Machine-learning estimates, not calculations

With ML-r²SCAN+rVV10, we obtain for Fm-3m Au(111) on R-3m KHoS2(0001) (remark: this method failed a lab check: work of separation) a work of separation of 0.39 J/m2.
With ML-r²SCAN+rVV10, we obtain for R-3m Ba2PCl(10-14) on F-43m AgI(100) a work of separation of 0.72 J/m2.
Calculations on a tetragonal MnPd (101)/monoclinic Pt₃Si (101̄) stack with ML-r²SCAN+rVV10 yield a work of separation of 3.45 J/m2.
With ML-r²SCAN+rVV10, we obtain for R3c BiFeO3(11-20) on F-43m LuNiSb(110) a work of separation of 2.31 J/m2.
Calculations on a cubic Fe (110)/chalcopyrite CuInTe₂ (103) stack with ML-r²SCAN+rVV10 (remark: this method failed a lab check: work of separation) yield a work of separation of 2.03 J/m2.
With ML-r²SCAN+rVV10, we obtain for a cubic ZrRh₃ (100)/hexagonal AuSn (0001) stack a work of separation of 3.29 J/m2.
With ML-r²SCAN+rVV10, we obtain for a hexagonal Pm (0001)/tetragonal MgF₂ (110) stack (remark: this method failed a lab check: work of separation) a work of separation of 0.9 J/m2.
Calculations on an orthorhombic Mo₂C (111)/rock-salt KI (100) stack with ML-r²SCAN+rVV10 (remark: this method failed a lab check: work of separation) yield a work of separation of 0.75 J/m2.